Please note that all values here are machine-learned estimates of the indicated method's results, not actual calculations or measurements. Some random noise has been added.

According to ML-predicted r²SCAN, the bulk-to-interface transfer energy (dopant energy at the best interface site minus that in the semiconductor) for the Mg-on-Ge substitution at the boundary between Ge(001) and a film of Mo (remark: an idealized interface) equals about -1.5 eV.
ML-predicted HSE binding energy (positive if they attract) (between neutral defects) for a chlorine interstitial complexed with a vacant indium site (Cl_i–Va_In) in In1 P1: about 2.4 eV.
In this work, the bulk-to-interface transfer energy (dopant energy at the best interface site minus that in the semiconductor) for the Cr interstitial at the amorphous Ti0.8Si0.2O2/SiGe(001) interface (remark: an idealized interface; a learned potential made the glass) at the ML-predicted r²SCAN level is -0.4 eV.
As for the (F<sub>O</sub>–Mo<sub>i</sub>) defect complex in fluorite cerium(IV) oxide, the binding energy (positive if they attract) (between neutral defects) with ML-predicted HSE comes out at 0.23 eV.
With ML-predicted HSE, the E_b for neutral pair from neutral constituents (energy cost of separating the pair) for a pair made of a vacancy on the La sublattice and a Cd-for-Al substitution (V_La–Cd_Al) in rhombohedral AlLaO3 is -0.51 eV.
As for single-layer MoTe2 with an added Ti atom on top of the layer sitting right next to an added Au atom on top of the layer, the defect binding energy (pair and separate parts all uncharged, positive means bound) with ML-predicted HSE comes out at about 1.6 eV.
Here the relaxed separation work for Bi(0001) in contact with GaN(10-10) across an interface containing H at 3.0 atoms per nm² (remark: this method failed its lab check) is given by ML-predicted r²SCAN+rVV10 as 0.6 J/m².
In ML-predicted HSE, the binding energy (neutral defects, isolated defects minus complex) associated with a defect pair of a niobium interstitial and a tungsten interstitial (Nb$_{i}$–W$_{i}$) in m-HfO$_2$ is 0.4 eV.
